Machine-learning estimates, not calculations

formula, theory, remark, work of separation [J/m²]
CoSn (202̄1) deposited on ZrW₂ (111), estimated r2SCAN+rVV10, -, 4.2
rhombohedral LaAlO₃ (101̄4) deposited on GeSe (001), estimated r2SCAN+rVV10, -, 0.7
RuB₂ (100) deposited on SnO₂ (100), estimated r2SCAN+rVV10, this method failed a lab check: work of separation, 2.5
bcc W (110) deposited on PtAl (110), estimated r2SCAN+rVV10, -, 4
P63/mmc BaAgSb(10-12) on Pnma YCuS2(100), estimated r2SCAN+rVV10, -, 0.6
α-silicon nitride-type Si₃N₄ (0001)/Pd (001) interface, estimated r2SCAN+rVV10, this method failed its lab check, 2.1
ZrRh₃ (110) deposited on LaTaO₄ (100), estimated r2SCAN+rVV10, this method failed a lab check: work of separation, 2
NbIr (100) deposited on Al (111), estimated r2SCAN+rVV10, -, 4.7
CrSb (0001) deposited on Mg (0001), estimated r2SCAN+rVV10, -, 1.4
Pm-3m Ca3SnO(100) on P-4m2 HgCdTe2(001) [zincblende (100)], estimated r2SCAN+rVV10, -, 1.1
V (110) deposited on LiGa (110), estimated r2SCAN+rVV10, -, 3.3
P21/m Ir4Si5(001) on Pm-3m TmMg(100), estimated r2SCAN+rVV10, -, 3.8